Predictions of a model fitted to DFT

ML-r²SCAN run on La5AlCu3Pd (space group P-3m1) finished: second-order elastic constant C12 = 43 GPa
ML-r²SCAN run on In(PO3)3 (space group Cc) finished: second-order elastic constant C12 = 26 GPa
ML-r2SCAN+U run on BiK₂O₂ (space group No. 164) finished: second-order elastic constant C12 = 27 GPa
ML-r2SCAN+rVV10 and r2SCAN run on YNa₂CsCl₆ (space group No. 146) finished: second-order elastic constant C12 = 16 GPa
ML-r2SCAN+U run on GaV₂AlCa₂Sr₂O₁₂ (space group No. 1) finished: second-order elastic constant C12 = 98 GPa
ML-r²SCAN run on ScZn2Cu4Ag3 (space group P1) finished: second-order elastic constant C12 = 94 GPa
ML-r²SCAN run on ZnIr₃Mg₂ (space group No. 164) finished: second-order elastic constant C12 = 130 GPa
ML-r2SCAN+U run on TaCo₂SbO₆ (space group No. 4) finished: second-order elastic constant C12 = 90 GPa